Surrogate-model predictions

| compound | case | theory | remark | (+/0) donor level below the conduction band [eV] |
|---|---|---|---|---|
| bixbyite In₂O₃ | substitutional B impurity at the In site adjacent to a substitutional Ga impurity at the In site | ML-hybrid DFT (HSE06) | shallow levels aren't counted | 1.77 |